Calculated results with some random noise added

| crystal | space group | case | theory | remark | result |
|---|---|---|---|---|---|
| 4H-silicon carbide | - | Mg-Al pair (MgSi–AlSi) | approximate hybrid DFT (HSE06) | - | E_bind (EF at the VBM, energy released on pairing) -0.12 eV |
| alpha-Al2O3 | R-3c | Mg on Al's site next to a vacancy of Al | approximate hybrid DFT (HSE06) | Mg_Al–v_Al(-4) may not be converged; Mg_Al–v_Al can rearrange into a lower defect; v_Al can rearrange into a lower defect | E_bind (EF at midgap, energy released on pairing) -1.23 eV |
| β-gallium oxide | - | Hf-C pair (HfGa–CO) | approximate hybrid DFT (HSE06) | - | E_bind (C(O)^{×} + Hf(Ga)^{•} -> (C(O)-Hf(Ga))^{•}, energy released on pairing) -0.48 eV |
| wurtzite zinc oxide | - | Zn-S pair (Zn(i)–S(O)) | approximate hybrid DFT (HSE06) | - | E_bind (S(O)^{×} + Zn(i)^{••} -> (S(O)-Zn(i))^{••}, energy released on pairing) 0.09 eV |
| HZO (HfZrO4) | Pc | H-Ta pair (H(i)–Ta(Hf)), atomically ordered alloy | approximate hybrid DFT (HSE06) | some electrons of Ta_Hf–H_i(-5) may be the host's own; Ta_Hf–H_i(-5) may not be converged; some electrons of Ta_Hf(-4) may be the host's own | E_bind (Ta(Hf)′′′′ + H(i)′ -> (Ta(Hf)-H(i))′′′′′, energy released on pairing) -0.24 eV |
| monoclinic HfO2 | P21/c | Mg on Hf's site next to Y on Hf's site | approximate hybrid DFT (HSE06) | the host may rearrange around Mg_Hf–Y_Hf(+2); the host may rearrange around Mg_Hf(+1); the host may rearrange around Y_Hf(+1) | E_bind (Mg(Hf)^{•} + Y(Hf)^{•} -> (Mg(Hf)-Y(Hf))^{••}, energy released on pairing) 0.8 eV |
| wurtzite gallium nitride | P63mc | vacancy-Al pair (VGa–AlGa) | approximate hybrid DFT (HSE06) | - | E_bind (Al(Ga)^{×} + Vac(Ga)′′ -> (Al(Ga)-Vac(Ga))′′, energy released on pairing) -0.37 eV |
| cubic boron arsenide | F-43m | H-As pair (H(i)–As(B)) | approximate hybrid DFT (HSE06) | - | E_bind (As(B)^{•} + H(i)′ -> (As(B)-H(i))^{×}, energy released on pairing) 1.27 eV |
| diamond cubic silicon | Fd-3m | Sb-Au pair (SbSi–AuSi) | approximate hybrid DFT (HSE06) | - | E_bind (Au(Si)^{×} + Sb(Si)^{•} -> (Au(Si)-Sb(Si))^{•}, energy released on pairing) 0.51 eV |
| zinc blende GeSi | - | P-As pair (PGe–AsSi), atomically ordered alloy | approximate hybrid DFT (HSE06) | As_Si–P_Ge(+2) can rearrange into a lower defect; As_Si–P_Ge can rearrange into a lower defect | E_bind (As(Si)^{•} + P(Ge)^{•} -> (As(Si)-P(Ge))^{••}, energy released on pairing) -0.58 eV |
| α-quartz SiO2 | P3221 | S on O's site next to interstitial Cu | approximate hybrid DFT (HSE06) | S_O–Cu_i(+2) is lower with its parts further apart | E_bind (S(O)^{•} + Cu(i)^{•} -> (S(O)-Cu(i))^{••}, energy released on pairing) 0.17 eV |
| monoclinic zirconia | P21/c | O-Nb pair (O(i)–Nb(Zr)) | approximate hybrid DFT (HSE06) | - | E_bind (EF at midgap, energy released on pairing) 0.65 eV |